formula; space group; method; unscreened free-carrier plasma energy ħω_p [eV]
B₃IrMoW₂; Cmcm, #63; ML-DFT-r2SCAN; 4.2